Estimated by a model fitted to DFT

We ran ML-r²SCAN+rVV10 on rock-salt InTe(100)/cubic CoSi(111) and found that its work of separation is 1.88 J/m².
We ran ML-r²SCAN+rVV10 on a Ce(111) coating on Ti-terminated orthorhombic perovskite-type CaTiO3(010) (remark: this method failed a lab check: a work of adhesion's change between two substrates) and found that its work of separation is 2.27 J/m².
We ran ML-r²SCAN+rVV10 on hexagonal VB2(10-12)/NaCl-type HoS(100) and found that its work of separation is 2.22 J/m².
We ran ML-r²SCAN+rVV10 on P6/mmm AlB2(0001) on Pm-3m CoAl(111) and found that its work of separation is 4.56 J/m².
We ran ML-r²SCAN+rVV10 on tetragonal NbP(101)/orthorhombic Sr2Sn(001) (remark: this method failed a lab check: work of separation) and found that its work of separation is 1.73 J/m².
When Cmcm NbB(111) on Pnna SnWO4(010) is calculated with ML-r²SCAN+rVV10 (remark: this method failed a lab check: work of separation), the work of separation is 1.19 J/m².
When hexagonal Zr3Al3C5(0001)/cubic ZnAl2O4(111) is calculated with ML-r²SCAN+rVV10 (remark: this method failed a lab check: work of separation), the work of separation is 2.35 J/m².
When Cmcm Nb2B3(111) on P21/m MoTe2(001) is calculated with ML-r²SCAN+rVV10, the work of separation is 1.06 J/m².
When cubic HfRu(111)/B2 HoMg(100) is calculated with ML-r²SCAN+rVV10, the work of separation is 3.73 J/m².
We ran ML-r²SCAN+rVV10 on α-Al(100)/rhombohedral Pd20Te7(01-12) and found that its work of separation is 3.01 J/m².
We ran ML-r²SCAN+rVV10 on hexagonal Ta2GaC(0001)/hexagonal Hf5Ge3(10-10) and found that its work of separation is 4.48 J/m².
We ran ML-r²SCAN+rVV10 on hexagonal VP(10-10)/hexagonal ScB2(10-11) and found that its work of separation is 2.6 J/m².
When cubic V3Sn(100)/monoclinic NbSe3(001) is calculated with ML-r²SCAN+rVV10, the work of separation is 2.41 J/m².
We ran ML-r²SCAN+rVV10 on P6/mmm YCu5(10-10) on Pnma NiSi(111) and found that its work of separation is 3.25 J/m².
We ran ML-r²SCAN+rVV10 on P21/m ZrS3(001) on Pca21 HfO2(100) and found that its work of separation is 0.34 J/m².
When β-Ta2N(11-2-1)/cubic SrO(100) is calculated with ML-r²SCAN+rVV10 (remark: this method failed a lab check: work of separation), the work of separation is 0.97 J/m².